Surrogate-model predictions

{"compound": "alpha-quartz silica", "system": "substitutional Al on the Si site paired with substitutional Re on the Si site", "method": "ML-predicted HSE06", "remark": "shallow levels aren't counted", "(1-/0) level relative to the valence band maximum [eV]": 5.29}
{"compound": "rock-salt magnesium oxide", "system": "substitutional As on the Mg site paired with substitutional As on the O site", "method": "ML-predicted HSE06", "remark": "shallow levels aren't counted", "(1-/0) level relative to the valence band maximum [eV]": 5.39}
{"compound": "zirconium dioxide", "space_group": "P21/c", "system": "diffusion of Zr-site Ag via Zr vacancies, monoclinic, 6- charge state", "method": "surrogate r2SCAN", "migration barrier [eV]": 2.28}
{"compound": "B3 aluminum arsenide", "system": "substitutional Si on the Al site paired with substitutional Ti on the Al site", "method": "ML-estimated HSE06", "binding energy Eb (EF at the VBM, energy cost of separating the pair) [eV]": -0.3}
{"compound": "monoclinic hafnia", "system": "substitutional Nb on the Hf site paired with a Li interstitial defect", "method": "ML-predicted HSE06", "binding energy Eb ((Nb_Hf–Li_i)[1+] from Nb_Hf[0] + Li_i[1+], energy cost of separating the pair) [eV]": 0.18}
{"compound": "α-gallium nitride", "system": "substitutional Cd on the Ga site paired with substitutional Y on the Ga site", "method": "ML-estimated HSE06", "binding energy Eb ((Cd_Ga–Y_Ga)[1+] from Cd_Ga[1+] + Y_Ga[0], energy cost of separating the pair) [eV]": 0.05}
{"compound": "β-gallium(III) oxide", "system": "substitutional Si on the Ga site paired with a Ni interstitial defect", "method": "ML-estimated HSE06", "binding energy Eb (neutral defects, energy cost of separating the pair) [eV]": 0.02}
{"compound": "silicon carbide", "space_group": "P63mc", "system": "diffusion of C-site As via C vacancies, 4H, neutral charge state", "method": "ML-estimated HSE06", "migration barrier [eV]": 3.94}
{"compound": "diamond cubic silicon", "space_group": "Fd-3m", "system": "substitutional Ag paired with substitutional Bi", "method": "surrogate HSE06", "remark": "shallow levels aren't counted", "(1-/0) level's depth below the conduction band minimum [eV]": 0.4}
{"compound": "sinoite (disilicon dinitride oxide)", "system": "O-on-N antisite defect paired with substitutional Y on the Si site", "method": "estimated HSE06", "binding energy Eb (EF at the CBM, energy cost of separating the pair) [eV]": -0.4}
{"compound": "wurtzite aluminum nitride", "system": "substitutional Ag on the Al site paired with substitutional La on the Al site", "method": "ML-HSE06", "remark": "shallow levels aren't counted", "(0/1+) level relative to the valence band maximum [eV]": 0.6}
{"compound": "zinc-blende SiGe", "space_group": "F-43m", "system": "Co interstitial defect paired with a H interstitial defect, long-range-ordered alloy", "method": "ML-estimated HSE06", "binding energy Eb ((Co_i–H_i)[2+] from Co_i[1+] + H_i[1+], energy cost of separating the pair) [eV]": -0.09}